Compound & Space group & Theory & Remark & Result \\
\hline
I4/mmm Ba$_{2}$ZrO$_{4}$(001) on I4/mcm Fe$_{2}$B(001) & - & ML-r2SCAN+rVV10 & this method failed a lab check & work of separation 1.37 J/m² \\
LaMnP$_{4}$RuRh & Pmm2 & ML-DFT-r2SCAN & - & predicted band gap 0.00 eV \\